Ba3 Ga1 Li6 N5(001) surface (P21/c), from the bulk band edges / ML-DFT-HSE06 / E_vac − E_CBM -0.1 eV
RhIr5B4 (R-3) / ML-DFT-r2SCAN / R at λ = 650 nm 56 %
Ni4 Rh1 Ti1 (F-43m) / ML-DFT-r2SCAN / logarithmic volume derivative of the magnetic moment 2.1
Si1 Y1 Zn1 (Pnma) / ML-DFT-r2SCAN / imaginary permittivity ε″ at 633 nm 18
Cu3 In1 Pd3 Sb1 (I-43m) / ML-DFT-r2SCAN / ε″ (interband, 0.75 eV) 44
Co1 Ge1 Zn4 (P4/mmm) / ML-DFT-r2SCAN / elastic stiffness C66 33 GPa
Ga1 Mg2 N4 Sb1 (Pc) / ML-r²SCAN+rVV10 shifted to the HSE06 gap / η_max of an ideal 0.5 μm thick solar cell (direct transitions only) 8 %
O4 Sb1 Y1 (C2/c) / ML-DFT-r2SCAN / electronic contribution to the polarizability 9 Å³ per formula unit
Zr5Al3N (P63/mcm) / ML-DFT-r2SCAN / vibrational zero-point energy 41 meV per atom
NbAl6Zn2 (C2/m) / ML-DFT-r2SCAN / imaginary permittivity ε″ at 633 nm 40
Ag2 F2 S1 Sr2 Te1 (P4mm) / ML-DFT-r2SCAN / highest polar LO phonon frequency 359 cm-1
K1 Nd1 Te2 (R-3m) / ML-r²SCAN+rVV10 / vibrational Helmholtz energy A_vib at 1000 K -524 meV per atom
C4 Ga1 N1 Si4 (R3m) / ML-DFT-r2SCAN / vibrational Helmholtz energy A_vib at 200 K 103 meV per atom
Cr4 Mg1 Mn1 S8 (F-43m), for T = 300 K / ML-DFT-r2SCAN / constant-volume heat capacity 1.9 MJ/(m³ K)
La2 O5 Si1 (C2/c), V_O⁰, O-rich / ML-DFT-r2SCAN / variation of the total magnetic moment 0.0 Bohr magnetons
Ga2 I4 Pb1 (C2/m) / ML-r²SCAN+rVV10 shifted to the HSE06 gap / 589 nm birefringence 0.21